Rough figures, taken from calculations and perturbed at random

Within approximate HSE06 hybrid DFT, the Va_Ge–Va_Ge complex in zinc-blende SiGe (ordered alloy structure) (remark: v_Ge–v_Ge(+1) can rearrange into a lower defect; v_Ge–v_Ge(0) can rearrange into a lower defect; at or just beyond a band edge in HSE06) is found to have a (+/0) donor level below the conduction band of 1.33 eV. The Va_Ge–In_Ge complex in Ge was studied in approximate HSE06 hybrid DFT, where its (-/2-) double acceptor level below the conduction band equals 0.33 eV. Within approximate HSE06 hybrid DFT, the point defect N_i in GaN is found to have a (2+/+) double donor level below the conduction band of 3.01 eV. La on Hf's site next to a vacancy of O in HfZrO4 [Pc] (an ordered alloy) was studied in approximate HSE06 hybrid DFT, where its (0/-) acceptor level below the conduction band equals 1 eV.